{"compound": "In0.875Ga0.125As/AlSb on InAs0.25P0.75(001)", "method": "ML-HSE06+SOC", "remark": "this method failed a lab check", "valence band step from AlSb to In0.875Ga0.125As [eV]": -0.34}
{"compound": "Si0.09375Ge0.90625/Si0.0625Ge0.9375 on GaAs(110)", "method": "ML-HSE06+SOC", "remark": "this method failed a lab check", "valence band step from Si0.0625Ge0.9375 to Si0.09375Ge0.90625 [eV]": -0.03}
{"compound": "Ga0.1875Al0.8125P/Hg0.125Zn0.875S0.125Se0.875 on In0.25Al0.75As(001)", "method": "ML-HSE06+SOC", "remark": "this method failed a lab check", "valence band step from Hg0.125Zn0.875S0.125Se0.875 to Al0.8125Ga0.1875P [eV]": 0.15}
{"compound": "Ge0.4375Si0.5625/Ge0.8125Si0.1875 on Si(001)", "method": "ML-HSE06+SOC", "remark": "this method failed a lab check", "valence band step from Si0.1875Ge0.8125 to Si0.5625Ge0.4375 [eV]": -0.40}
{"compound": "Ge0.75Si0.25/InP0.3125As0.6875 on Si0.125Ge0.875(110)", "method": "ML-HSE06+SOC", "remark": "this method failed a lab check", "valence band step from InAs0.6875P0.3125 to Si0.25Ge0.75 [eV]": 0.09}
{"compound": "GaAs/GaP0.1875As0.8125 on Ge(110)", "method": "ML-HSE06+SOC", "remark": "this method failed a lab check", "valence band step from GaAs0.8125P0.1875 to GaAs [eV]": 0.06}
{"compound": "Ga0.25Al0.75As/GaAs on GaP(001)", "method": "ML-HSE06+SOC", "remark": "this method failed a lab check", "valence band step from GaAs to Al0.75Ga0.25As [eV]": -0.45}
{"compound": "GaSb0.75As0.25/Ga0.6875Al0.3125Sb on InP(001)", "method": "ML-HSE06+SOC", "remark": "this method failed a lab check", "valence band step from Al0.3125Ga0.6875Sb to GaAs0.25Sb0.75 [eV]": -0.07}
{"compound": "InP0.625As0.375/AlSb0.9375As0.0625 on In0.375Al0.625Sb(001)", "method": "ML-HSE06+SOC", "remark": "this method failed a lab check", "valence band step from AlAs0.0625Sb0.9375 to InAs0.375P0.625 [eV]": -0.16}
{"compound": "Ge0.0625Si0.9375/Ge0.125Si0.875 on Ge(001)", "method": "ML-HSE06+SOC", "remark": "this method failed a lab check", "valence band step from Si0.875Ge0.125 to Si0.9375Ge0.0625 [eV]": -0.03}
{"compound": "Hg0.25Zn0.625Mg0.125Se/Si on Si0.75Ge0.25(110)", "method": "ML-HSE06+SOC", "remark": "this method failed a lab check", "valence band step from Si to Hg0.25Zn0.625Mg0.125Se [eV]": -0.27}
{"compound": "In0.1875Al0.1875Ga0.625As/Cd0.4375Mg0.5625S0.6875Se0.3125 on GaAs(110)", "method": "ML-HSE06+SOC", "remark": "this method failed a lab check", "valence band step from Cd0.4375Mg0.5625S0.6875Se0.3125 to In0.1875Al0.1875Ga0.625As [eV]": 1.67}
{"compound": "Al0.25Ga0.75As0.8125P0.1875/AlAs0.125P0.875 on GaAs(001)", "method": "ML-HSE06+SOC", "remark": "this method failed a lab check", "valence band step from AlAs0.125P0.875 to Al0.25Ga0.75As0.8125P0.1875 [eV]": 0.66}
{"compound": "In0.375Al0.625P/In0.0625Al0.6875Ga0.25P on GaAs0.875P0.125(001)", "method": "ML-HSE06+SOC", "remark": "this method failed a lab check", "valence band step from In0.0625Al0.6875Ga0.25P to In0.375Al0.625P [eV]": -0.07}
{"compound": "Mg0.8125Hg0.1875S/Ge on GaAs(001)", "method": "ML-HSE06+SOC", "remark": "this method failed a lab check", "valence band step from Ge to Hg0.1875Mg0.8125S [eV]": -2.29}
{"compound": "AlP0.4375As0.5625/Al0.6875Ga0.3125As0.9375P0.0625 on GaAs(001)", "method": "ML-HSE06+SOC", "remark": "this method failed a lab check", "valence band step from Al0.6875Ga0.3125As0.9375P0.0625 to AlAs0.5625P0.4375 [eV]": -0.32}
{"compound": "Ge0.21875Si0.78125/Ge0.5Si0.5 on Si(001)", "method": "ML-HSE06+SOC", "remark": "this method failed a lab check", "valence band step from Si0.5Ge0.5 to Si0.78125Ge0.21875 [eV]": -0.29}
{"compound": "InSb0.25As0.75/AlSb0.75As0.25 on InP(110)", "method": "ML-HSE06+SOC", "remark": "this method failed a lab check", "valence band step from AlAs0.25Sb0.75 to InAs0.75Sb0.25 [eV]": 0.27}
{"compound": "ZnS0.5Te0.5/GaAs0.6875Sb0.3125 on InP(001)", "method": "ML-HSE06+SOC", "remark": "this method failed a lab check", "valence band step from GaAs0.6875Sb0.3125 to ZnS0.5Te0.5 [eV]": -0.78}
{"compound": "Ge0.71875Si0.28125/Ge0.65625Si0.34375 on Ge(110)", "method": "ML-HSE06+SOC", "remark": "this method failed a lab check", "valence band step from Si0.34375Ge0.65625 to Si0.28125Ge0.71875 [eV]": 0.04}
{"compound": "GaP0.375As0.625/Ga0.75In0.25P on GaAs(001)", "method": "ML-HSE06+SOC", "remark": "this method failed a lab check", "valence band step from In0.25Ga0.75P to GaAs0.625P0.375 [eV]": 0.27}
{"compound": "Ge0.09375Si0.90625/Ge0.4375Si0.5625 on Si0.75Ge0.25(001)", "method": "ML-HSE06+SOC", "remark": "this method failed a lab check", "valence band step from Si0.5625Ge0.4375 to Si0.90625Ge0.09375 [eV]": -0.28}
{"compound": "Ga0.5625In0.4375As/Al0.875In0.125As on In0.375Ga0.625As(001)", "method": "ML-HSE06+SOC", "remark": "this method failed a lab check", "valence band step from In0.125Al0.875As to In0.4375Ga0.5625As [eV]": 0.43}
{"compound": "GaSb/GaP0.1875Sb0.8125 on InP(001)", "method": "ML-HSE06+SOC", "remark": "this method failed a lab check", "valence band step from GaP0.1875Sb0.8125 to GaSb [eV]": 0.22}
{"compound": "Ga0.3125In0.6875As/GaAs on InP(001)", "method": "ML-HSE06+SOC", "remark": "this method failed a lab check", "valence band step from GaAs to In0.6875Ga0.3125As [eV]": -0.11}
{"compound": "InP/In0.125Al0.75Ga0.125As0.8125Sb0.1875 on InP(110)", "method": "ML-HSE06+SOC", "remark": "this method failed a lab check", "valence band step from In0.125Al0.75Ga0.125As0.8125Sb0.1875 to InP [eV]": -0.34}
{"compound": "GaAs/In0.25Al0.75As0.875Sb0.125 on GaAs(001)", "method": "ML-HSE06+SOC", "remark": "this method failed a lab check", "valence band step from In0.25Al0.75As0.875Sb0.125 to GaAs [eV]": 0.05}
{"compound": "Cd0.125Zn0.875Se/Mg0.4375Zn0.5625Se on InP(001)", "method": "ML-HSE06+SOC", "remark": "this method failed a lab check", "valence band step from Zn0.5625Mg0.4375Se to Zn0.875Cd0.125Se [eV]": 0.40}
{"compound": "Ga0.25In0.75As/In0.75Ga0.25As0.5P0.5 on InAs0.125P0.875(001)", "method": "ML-HSE06+SOC", "remark": "this method failed a lab check", "valence band step from In0.75Ga0.25As0.5P0.5 to In0.75Ga0.25As [eV]": 0.23}
{"compound": "Ga0.6875In0.3125P/Al0.5Ga0.5As0.5P0.5 on Si0.9375Ge0.0625(001)", "method": "ML-HSE06+SOC", "remark": "this method failed a lab check", "valence band step from Al0.5Ga0.5As0.5P0.5 to In0.3125Ga0.6875P [eV]": 0.07}
{"compound": "AlAs0.4375Sb0.5625/Al0.0625Ga0.9375As0.4375P0.5625 on Ge(110)", "method": "ML-HSE06+SOC", "remark": "this method failed a lab check", "valence band step from Al0.0625Ga0.9375As0.4375P0.5625 to AlAs0.4375Sb0.5625 [eV]": 0.56}
{"compound": "AlSb0.6875As0.3125/In0.1875Al0.8125As0.9375Sb0.0625 on InAs(001)", "method": "ML-HSE06+SOC", "remark": "this method failed a lab check", "valence band step from In0.1875Al0.8125As0.9375Sb0.0625 to AlAs0.3125Sb0.6875 [eV]": 0.19}